ML-r2SCAN shifted to the HSE06 gap gives Tl2S5 (Pnma, orthorhombic) an α_dir(589 nm) of 2.4 per μm.
ML-r2SCAN shifted to the HSE06 gap gives Ra2PbO4 (I4/mmm, tetragonal) an α_dir(589 nm) of 0.0 per μm.
ML-r2SCAN+rVV10 shifted to the HSE06 gap gives NaSiO3F4 (R32, rhombohedral) an α_dir(589 nm) of 0.1 per μm.
ML-r2SCAN+U shifted to the HSE06 gap predicts that NiCo3Cl8 (P1, triclinic) has an α_dir(589 nm) of 0.0 per μm.
ML-r2SCAN+U shifted to the HSE06 gap gives Rb14Sr5Ti4Fe5O31 (P1, triclinic) an α_dir(589 nm) of 0.1 per μm.
ML-r2SCAN+rVV10 shifted to the HSE06 gap predicts that BaMg2S3 (Immm, orthorhombic) has an α_dir(589 nm) of 0.0 per μm.
ML-r2SCAN+U shifted to the HSE06 gap gives Ba3CuTi2O8 (P-1) an α_dir(589 nm) of 0.0 per μm.
ML-r2SCAN+U+rVV10 shifted to the HSE06 gap predicts that Na3Sr3Mn3H5F10 (C2/c, monoclinic) has an α_dir(589 nm) of 0.0 per μm.